These calculated values have been blurred a little, so none is exact

{"compound": "α-quartz SiO2", "space_group": "P3221", "system": "N on O's site next to S on O's site", "method": "approximate DFT-HSE06", "remark": "the host may rearrange around N_O–S_O(+3); N_O–S_O(+3) may not be converged; S_O(+2) may not be converged; the host may rearrange around S_O(+2)", "binding energy E_b for (N(O)–S(O))••• formed from N(O)• + S(O)•• (energy cost of separating the pair) [eV]": 1.91}
{"compound": "monoclinic HfO2", "space_group": "P21/c", "system": "Si on Hf's site next to Zr on Hf's site", "method": "approximate DFT-HSE06", "(0/-1) thermodynamic transition level above the valence band edge [eV]": 4.68}